Estimates, from a fitted model

For each compound: ML-estimated band-gap energy [electron-volts]; ML-estimated melting point T_m [kelvin]; ML-estimated volume per atom [Å³ per atom]; ML-estimated Debye temperature [K]; ML-estimated bulk modulus [GPa]
Ba₄Nd₀.₃In₀.₇AgSe₆ | 2.2, 1500, 30.2, 200, 43.6
InSbTe₀.₁₅ | 0.29, 760, 33.0, 196, 46.4
Si₀.₀₂₅Ni₀.₀₀₁Sn₀.₀₀₈Ge₀.₉₆₆ | 0.70, 940, 22.8, 357, 72
Mn(TeO₄)₂ | 2.1, 1300, 11.29, 522, 127
CaRh₂S₄ | 1.1, 1600, 17.92, 335, 106
RbLuMo₂O₈ | 3.9, 1400, 16.66, 251, 39.2
K2Cd3(SeO3)4 | 4.7, 950, 16.17, 257, 35.7
BSb₀.₇₅P₀.₂₅ | 1.6, 1600, 16.02, 526, 126
BaLi₁.₈Na₀.₂GeSe₄ | 2.5, 1200, 25.5, 219, 34.4
MgH₄SeO₅ | 5.7, 710, 10.07, 424, 37.3
Li4SrO3 | 6.3, 1600, 10.60, 627, 80
Li₂SrSi | 0.9, 1200, 22.6, 359, 33.3
MgGa4SnAs3P3 | 1.7, 1300, 22.8, 340, 71
CeAg₂As₁.₉₇Si₀.₀₃S₇ | 1.6, 890, 22.6, 212, 32.8
SmCl₀.₉N₀.₁O | 4.5, 1700, 17.78, 305, 92
TbAg6Bi6S9Br9 | 1.5, 870, 25.7, 161, 38.3
Rh₀.₉₆Y₀.₀₄I₃ | 1.2, 770, 33.2, 134, 18.6
SmNbS₄ | 1.6, 1600, 21.6, 294, 80
Ga₁.₀₁Cu₀.₆S₂.₄ | 1.6, 1200, 19.75, 311, 60
CsCd₁.₆Mg₂.₄Ga₅Te₁₂ | 1.7, 1100, 32.4, 170, 25.3
Pr₀.₁₅Bi₀.₈₅P₃Pb₃O₁₂ | 3.8, 1200, 14.36, 291, 62
Te3Ir | 0.23, 1400, 24.8, 242, 92
CeIrO₄ (P-1) | 0.79, 1800, 12.23, 380, 208
CoH9C3As6 | 2.0, 480, 13.68, 219, 15.5